Within ML-r2SCAN+rVV10 with HSE06 band edges, the tetragonal KInTe2 (211)/hexagonal ZnO (10-10) heterointerface is found to have a band offset VBM(KInTe2) − VBM(ZnO) of 1.50 eV.

the rhombohedral GaGeTe (0001)/orthorhombic Ag3AsS4 (110) heterointerface was studied in ML-r2SCAN+rVV10 with HSE06 band edges, where its band offset VBM(GaGeTe) − VBM(Ag3AsS4) equals 0.96 eV.

P-3m1 SrZn2As2(10-11) on Fm-3m GeTe(100) was studied in ML-r2SCAN+rVV10 with HSE06 band edges, where its band offset VBM(SrZn2As2) − VBM(GeTe) equals 0.03 eV.

the orthorhombic MoO3 (100)/triclinic Ca2V2O7 (100) heterointerface, lattice match 2 was studied in ML-r2SCAN+rVV10 with HSE06 band edges, where its band offset VBM(MoO3) − VBM(Ca2V2O7) equals -1.45 eV.

Fm-3m MnS(100) on Pm-3m SrTiO3(100) was studied in ML-r2SCAN+rVV10 with HSE06 band edges, where its band offset VBM(MnS) − VBM(SrTiO3) equals 2.32 eV.

the monoclinic BaTi2O5 (10-1)/tetragonal LaOF (101) heterointerface was studied in ML-r2SCAN+rVV10 with HSE06 band edges, where its band offset VBM(BaTi2O5) − VBM(LaOF) equals 0.07 eV.

Within ML-r2SCAN+rVV10 with HSE06 band edges, the cubic NaBr (100)/cubic Li3NbO4 (110) heterointerface is found to have a band offset VBM(NaBr) − VBM(Li3NbO4) of 0.67 eV.

Within ML-r2SCAN+rVV10 with HSE06 band edges, the hexagonal BeO (11-20)/rhombohedral InF3 (01-12) heterointerface is found to have a band offset VBM(BeO) − VBM(InF3) of 2.26 eV.

4H SiC(11-20) on Pa-3 SrN2O6(111) was studied in ML-r2SCAN+rVV10 with HSE06 band edges, where its band offset VBM(SiC) − VBM(SrN2O6) equals 3.52 eV.

Pnma YAlO3(001) on R-3c LaAlO3(10-14), fit 2 was studied in ML-r2SCAN+rVV10 with HSE06 band edges, where its band offset VBM(YAlO3) − VBM(LaAlO3) equals -0.03 eV.

the orthorhombic ZnSiN2 (010)/TiO2 (110) (P4_2/mnm) heterointerface was studied in ML-r2SCAN+rVV10 with HSE06 band edges, where its band offset VBM(ZnSiN2) − VBM(TiO2) equals 0.93 eV.

the cubic MgS (100)/tetragonal MgF2 (110) heterointerface was studied in ML-r2SCAN+rVV10 with HSE06 band edges, where its band offset VBM(MgS) − VBM(MgF2) equals 5.14 eV.

the cubic NaBr (110)/tetragonal CaWO4 (001) heterointerface was studied in ML-r2SCAN+rVV10 with HSE06 band edges, where its band offset VBM(NaBr) − VBM(CaWO4) equals 1.31 eV.

the cubic NaCl (100)/cubic VFeSb (110) heterointerface was studied in ML-r2SCAN+rVV10 with HSE06 band edges, where its band offset VBM(NaCl) − VBM(VFeSb) equals -4.36 eV.

Within ML-r2SCAN+rVV10 with HSE06 band edges, the cubic SrS (100)/hexagonal BeO (11-20) heterointerface is found to have a band offset VBM(SrS) − VBM(BeO) of 2.85 eV.

Within ML-r2SCAN+rVV10 with HSE06 band edges, the cubic Rb2TeCl6 (100)/cubic SiGe (110) heterointerface is found to have a band offset VBM(Rb2TeCl6) − VBM(SiGe) of -1.86 eV.